Estimated by a model fitted to DFT

Fm$\bar{3}$m niobium nitride (100)/P$\bar{3}$m1 SrMg$_{2}$N$_{2}$ (0001) stack / estimated r2SCAN+rVV10 (remark: this method failed a lab check: work of separation) / work of separation 1.4 J/m²
Fd$\bar{3}$m ZrW$_{2}$ (110)/P6$_{3}$mc cadmium selenide (11$\bar{2}$0) stack / estimated r2SCAN+rVV10 (remark: this method failed a lab check: work of separation) / work of separation 2.4 J/m²
Fm$\bar{3}$m niobium nitride (100)/Pmmn TaNi$_{3}$ (010) stack / estimated r2SCAN+rVV10 / work of separation 4.2 J/m²
P6$_{3}$/mmc thulium (0001)/C2/m Ni$_{3}$Sn$_{4}$ (20$\bar{1}$) stack / estimated r2SCAN+rVV10 / work of separation 3.2 J/m²
Pnma platinum monogermanide (001)/P$\bar{3}$m1 Zr$_{5}$Te$_{6}$ (10$\bar{1}$0) stack / estimated r2SCAN+rVV10 / work of separation 1.2 J/m²
I4/mmm tungsten disilicide (001)/I4/mcm Ir$_{3}$Si (001) stack / estimated r2SCAN+rVV10 / work of separation 5.2 J/m²
P6$_{3}$/mmc hafnium (10$\bar{1}$0)/Pm$\bar{3}$m trinickel silicide (100) stack / estimated r2SCAN+rVV10 / work of separation 5.1 J/m²
Pm-3m SrMg(110) on P4/mbm Ta3B2(111) / estimated r2SCAN+rVV10 / work of separation 2.4 J/m²
Pm$\bar{3}$m YMg (110)/Pm$\bar{3}$m TiIr$_{3}$ (111) stack / estimated r2SCAN+rVV10 / work of separation 3.7 J/m²
Fdd2 Y$_{3}$Ge$_{5}$ (001)/P4/mmm TiAlN$_{2}$ (001) [rock salt (100)] stack / estimated r2SCAN+rVV10 / work of separation 2.3 J/m²
I4/mcm dihafnium silicide (001)/Pm$\bar{3}$m NbRh$_{3}$ (111) stack / estimated r2SCAN+rVV10 / work of separation 4.9 J/m²
Pnnm CuSe2(101) on P6/mmm AlB2(10-12) / estimated r2SCAN+rVV10 / work of separation 1.5 J/m²